Predictions of a model fitted to DFT (not simulated directly).

At the ML-r²SCAN+rVV10 with HSE06 band edges level, a Sn_In center in monoclinic InAl2Sb3 (Cc, no. 9) (remark: further charges may be stable) shows an E(+/0) - E_VBM of 1.29 eV.
According to ML-DD-RSH-CAM, a V_Te center in triclinic Rb2GeTe3 (P-1, no. 2) (remark: further charges may be stable) has an E(+/0) - E_VBM of 0.77 eV.
According to ML-r²SCAN with HSE06 band edges, a H_i center in orthorhombic NdPS (Pnma, no. 62) (remark: further charges may be stable; 4f levels left out) has an E(+/0) - E_VBM of 0.76 eV.
According to ML-r²SCAN with HSE06 band edges, a La_N center in triclinic LaCoN3 (P-1, no. 2) (remark: further charges may be stable) has an E(+/0) - E_VBM of 0.98 eV.
According to ML-DD-RSH-CAM, an O_i center in rhombohedral Mg3(PO4)2 (magnesium phosphate) (R-3m, no. 166) (remark: further charges may be stable) has an E(+/0) - E_VBM of 2.84 eV.
At the ML-DD-RSH-CAM level, a S_P center in triclinic AgP15 (P-1, no. 2) (remark: further charges may be stable) shows an E(+/0) - E_VBM of 1.16 eV.
At the ML-r²SCAN with HSE06 band edges level, a Se_i center in rhombohedral CdMg4Se5 (R3m, no. 160) (remark: further charges may be stable) shows an E(+/0) - E_VBM of 0.44 eV.
At the ML-HSE06 level, N on S's site in GeS2 (I-42d) (remark: further charges may be stable) shows an E(+/0) - E_VBM of 0.39 eV.
According to ML-HSE06, interstitial H in Mg3V2O8 (R-3m) (remark: further charges may be stable) has an E(+/0) - E_VBM of 2.85 eV.
At the ML-r²SCAN with HSE06 band edges level, a Li_C center in hexagonal C2H4NaO6P (P-6, no. 174) (remark: further charges may be stable) shows an E(+/0) - E_VBM of 1.67 eV.
At the ML-DD-RSH-CAM level, a Zr_Sr center in monoclinic Zr3Sr2Se8 (C2/m, no. 12) (remark: further charges may be stable) shows an E(+/0) - E_VBM of 2.01 eV.
At the ML-HSE06 level, As vacancy in Li2Sr3CuAs3 (Cmcm) (remark: further charges may be stable) shows an E(+/0) - E_VBM of 1.15 eV.